# Predictions of a model fitted to DFT for materials that may not exist

At the ML model of a dielectric-dependent hybrid + spin-orbit coupling level, the junction between β-(Al0.375Ga0.625)2O3 and β-AlGaO3, strained to β-Al0.75In0.5Ga0.75O3 (010) (remark: this method failed a lab check) shows a conduction-band edge of β-AlGaO3 above that of β-Al0.75Ga1.25O3 of 0.3 eV. According to an ML model of a dielectric-dependent hybrid + spin-orbit coupling, the junction between Ba0.5Ca0.5Zr0.5Hf0.5O3 and PbZr0.25Sn0.75O3, strained to BaSnO3 (001) (remark: this method failed a lab check) has a conduction-band edge of PbZr0.25Sn0.75O3 above that of Ba0.5Ca0.5Zr0.5Hf0.5O3 of -1.3 eV. According to an ML model of a dielectric-dependent hybrid + spin-orbit coupling, Ba0.5Sr0.5Hf0.25Ge0.75O3/BiGaO3 on SrTiO3(001) (remark: this method failed a lab check) has a conduction-band edge of BiGaO3 above that of Ba0.5Sr0.5Hf0.25Ge0.75O3 of 0.1 eV. According to an ML model of a dielectric-dependent hybrid + spin-orbit coupling, the junction between Ca0.5Pb0.5Zr0.25Ti0.75O3 and Sr0.5Pb0.5SnO3, strained to PrScO3 (001) (remark: this method failed a lab check) has a conduction-band edge of Sr0.5Pb0.5SnO3 above that of Ca0.5Pb0.5Zr0.25Ti0.75O3 of 0.2 eV. According to an ML model of a dielectric-dependent hybrid + spin-orbit coupling, the junction between BaHf0.5Sn0.5O3 and La0.5Bi0.5ScO3, strained to BiGa0.75Sc0.25O3 (001) (remark: this method failed a lab check) has a conduction-band edge of La0.5Bi0.5ScO3 above that of BaHf0.5Sn0.5O3 of -1.6 eV. According to an ML model of a dielectric-dependent hybrid + spin-orbit coupling, the junction between β-Al0.25In0.5Ga1.25O3 and β-Al1.25In0.5Ga0.25O3, strained to β-Al0.25Ga1.75O3 (−201) (remark: this method failed a lab check) has a conduction-band edge of β-Al1.25In0.5Ga0.25O3 above that of β-Al0.25In0.5Ga1.25O3 of 0.7 eV. At the ML model of a dielectric-dependent hybrid + spin-orbit coupling level, the junction between BaSn0.5Ti0.5O3 and BaSnO3, strained to BaTiO3 (001) (remark: this method failed a lab check) shows a conduction-band edge of BaSnO3 above that of BaSn0.5Ti0.5O3 of -1.8 eV. At the ML model of a dielectric-dependent hybrid + spin-orbit coupling level, the junction between β-(Al0.25Ga0.75)2O3 and β-Al0.25In0.25Ga1.5O3, strained to β-Al0.5Ga1.5O3 (010) (remark: this method failed a lab check) shows a conduction-band edge of β-Al0.25In0.25Ga1.5O3 above that of β-Al0.5Ga1.5O3 of -0.5 eV. At the ML model of a dielectric-dependent hybrid + spin-orbit coupling level, the junction between K0.5Ag0.5NbO3 and KNbO3, strained to Sr0.5Pb0.5SnO3 (001) (remark: this method failed a lab check) shows a conduction-band edge of KNbO3 above that of K0.5Ag0.5NbO3 of 0.0 eV. At the ML model of a dielectric-dependent hybrid + spin-orbit coupling level, the junction between β-(Al0.125Ga0.875)2O3 and β-(In0.25Ga0.75)2O3, strained to β-Ga2O3 (010) (remark: this method failed a lab check) shows a conduction-band edge of β-In0.5Ga1.5O3 above that of β-Al0.25Ga1.75O3 of -0.7 eV. At the ML model of a dielectric-dependent hybrid + spin-orbit coupling level, the junction between β-In2O3 and β-Al1.25In0.5Ga0.25O3, strained to β-In2O3 (001) (remark: this method failed a lab check) shows a conduction-band edge of β-Al1.25In0.5Ga0.25O3 above that of β-In2O3 of 1.2 eV. At the ML model of a dielectric-dependent hybrid + spin-orbit coupling level, the junction between PbZr0.25Ti0.75O3 and Sr0.5Pb0.5TiO3, strained to SrTiO3 (001) (remark: this method failed a lab check) shows a conduction-band edge of Sr0.5Pb0.5TiO3 above that of PbZr0.25Ti0.75O3 of 0.1 eV. According to an ML model of a dielectric-dependent hybrid + spin-orbit coupling, Ba0.5Pb0.5Hf0.5Ti0.5O3/PbSnO3 on SrHf0.75Ti0.25O3(001) (remark: this method failed a lab check) has a conduction-band edge of PbSnO3 above that of Ba0.5Pb0.5Hf0.5Ti0.5O3 of -0.5 eV. According to an ML model of a dielectric-dependent hybrid + spin-orbit coupling, the junction between β-Al0.25In0.5Ga1.25O3 and β-AlIn0.25Ga0.75O3, strained to β-In0.5Ga1.5O3 (010) (remark: this method failed a lab check) has a conduction-band edge of β-AlIn0.25Ga0.75O3 above that of β-Al0.25In0.5Ga1.25O3 of 0.8 eV. At the ML model of a dielectric-dependent hybrid + spin-orbit coupling level, the junction between β-Al0.5In0.5GaO3 and β-(Al0.625Ga0.375)2O3, strained to β-Ga2O3 (−201) (remark: this method failed a lab check) shows a conduction-band edge of β-Al1.25Ga0.75O3 above that of β-Al0.5In0.5GaO3 of 0.9 eV. At the ML model of a dielectric-dependent hybrid + spin-orbit coupling level, the junction between K0.5Ag0.5TaO3 and Ba0.5Sr0.5TiO3, strained to SrTiO3 (001) (remark: this method failed a lab check) shows a conduction-band edge of Ba0.5Sr0.5TiO3 above that of K0.5Ag0.5TaO3 of -0.2 eV. According to an ML model of a dielectric-dependent hybrid + spin-orbit coupling, Ba0.5Pb0.5TiO3/SrSnO3 on NdScO3(001) (remark: this method failed a lab check) has a conduction-band edge of SrSnO3 above that of Ba0.5Pb0.5TiO3 of 0.3 eV. According to an ML model of a dielectric-dependent hybrid + spin-orbit coupling, the junction between SrZr0.5Sn0.5O3 and Ba0.5Pb0.5TiO3, strained to CaHf0.75Ti0.25O3 (001) (remark: this method failed a lab check) has a conduction-band edge of Ba0.5Pb0.5TiO3 above that of SrZr0.5Sn0.5O3 of -2.7 eV. At the ML model of a dielectric-dependent hybrid + spin-orbit coupling level, the junction between AgNbO3 and LaScO3, strained to KTa0.25Nb0.75O3 (001) (remark: this method failed a lab check) shows a conduction-band edge of LaScO3 above that of AgNbO3 of 3.2 eV. According to an ML model of a dielectric-dependent hybrid + spin-orbit coupling, the junction between KNbO3 and PbTi0.75Ge0.25O3, strained to LaAlO3 (001) (remark: this method failed a lab check) has a conduction-band edge of PbTi0.75Ge0.25O3 above that of KNbO3 of 0.7 eV. According to an ML model of a dielectric-dependent hybrid + spin-orbit coupling, Ba0.5Pb0.5HfO3/K0.5Na0.5TaO3 on LaInO3(001) (remark: this method failed a lab check) has a conduction-band edge of K0.5Na0.5TaO3 above that of Ba0.5Pb0.5HfO3 of -1.2 eV. At the ML model of a dielectric-dependent hybrid + spin-orbit coupling level, the junction between β-Al0.75In0.25GaO3 and β-Al1.25In0.5Ga0.25O3, strained to β-Ga2O3 (001) (remark: this method failed a lab check) shows a conduction-band edge of β-Al1.25In0.5Ga0.25O3 above that of β-Al0.75In0.25GaO3 of 0.0 eV. At the ML model of a dielectric-dependent hybrid + spin-orbit coupling level, β-Al1.5Ga0.5O3/β-AlGaO3 on β-Ga2O3(001) (remark: this method failed a lab check) shows a conduction-band edge of β-AlGaO3 above that of β-Al1.5Ga0.5O3 of -0.4 eV. According to an ML model of a dielectric-dependent hybrid + spin-orbit coupling, β-Al0.25In0.5Ga1.25O3/β-Ga2O3 on β-In0.5Ga1.5O3(−201) (remark: this method failed a lab check) has a conduction-band edge of β-Ga2O3 above that of β-Al0.25In0.5Ga1.25O3 of -0.2 eV.